Q: What does ML-HSE06, on the structure from r2SCAN give for tetragonal GdVO<sub>4</sub> (I4<sub>1</sub>/amd)?
A: The HSE06 electronic dielectric constant is 3.83.

Task: estimate the ML-r2SCAN+rVV10 with HSE06 band edges result for CuZn(110)/1L PbI<sub>2</sub> (remark: this method failed a lab check).
Answer: barrier height Φ<sub>Bn</sub> 0.25 eV

Task: estimate the ML-r2SCAN+rVV10 result for amorphous Ta40Al38Te22 oxide (remark: a learned potential made the glass).
Answer: ΔE<sub>form</sub> -2.67 eV atom⁻¹

Task: estimate the ML-hybrid DFT (HSE06) result for triclinic Lu<sub>4</sub>Sc<sub>4</sub>CrAl<sub>7</sub>O<sub>24</sub> (P-1).
Answer: static k value 16.3

Task: estimate the ML-hybrid DFT (HSE06) result for tetragonal Y<sub>2</sub>Ti<sub>2</sub>Cr<sub>3</sub>Ir<sub>2</sub>Se<sub>12</sub>O<sub>5</sub> (P4<sub>2</sub>nm).
Answer: estimated energy band gap 0.00 eV

Q: What does ML-hybrid DFT (HSE06) give for Se vacancy in Tb4Ga4C2SeS6O (P-1) (remark: further charges may be stable; 4f levels left out)?
A: The (0/+1) thermodynamic transition level above the valence band edge is 1.35 eV.

Task: estimate the ML-hybrid DFT (HSE06) result for amorphous Si-Mg-O-N (cation ratio Si:Mg = 90:10, N/(N+O) = 0.16) (remark: a learned potential made the glass).
Answer: estimated bandgap with tail states 4.93 eV

Task: estimate the ML-HSE06 on a learned potential's paths result for migration of the barium interstitial in tetragonal BaAg<sub>2</sub>F<sub>4</sub> (I4<sub>1</sub>/a) (ion charge: 2, path: the easiest).
Answer: migration barrier E<sub>m</sub> 0.55 eV

Task: estimate the ML-DFT (r2SCAN) result for a dilute Hf impurity in bcc P.
Answer: solution energy relative to the elemental solute -1.68 eV

Q: What does ML-r2SCAN and r2SCAN+rVV10 give for monoclinic Ge<sub>3</sub>AsSb<sub>2</sub> (C2/m)?
A: The static k value is 16.7.

Q: What does ML-r2SCAN+rVV10 give for AuZn(110) on a XeIF<sub>7</sub>(112) substrate (remark: this method failed a lab check)?
A: The W<sub>sep</sub> is 1.64 J m-2.

Q: What does ML-DFT (r2SCAN) give for the (001) face of orthorhombic Zn<sub>3</sub>SeS<sub>2</sub> (Imm2)?
A: The surface energy per unit area is 0.62 J m-2.